Surrogate-model predictions

4H-SiC, carbon-site fluorine neighboring carbon-site palladium; surrogate DFT-HSE06; association energy ($\mathrm{F_{C}}$[+] + $\mathrm{Pd_{C}}$[+] -> ($\mathrm{F_{C}}$–$\mathrm{Pd_{C}}$)[2+], energy released on pairing): 1.37 eV
monoclinic HfO$_{2}$, hafnium-site boron neighboring hafnium-site iron; surrogate DFT-HSE06; association energy ($\mathrm{B_{Hf}}$[+] + $\mathrm{Fe_{Hf}}$[+] -> ($\mathrm{B_{Hf}}$–$\mathrm{Fe_{Hf}}$)[2+], energy released on pairing): 0.46 eV